Q: What does ML-r2SCAN give for amorphous Al64B28Si8 (remark: a learned potential made the glass; the modulus is about 15% above a fully relaxed glass's)?
A: The Young's modulus is 115 GPa.

Task: estimate the ML-r2SCAN+rVV10 result for melt-quenched amorphous Te0.64Hf0.36 (remark: a learned potential made the glass).
Answer: Young's modulus 39.0 GPa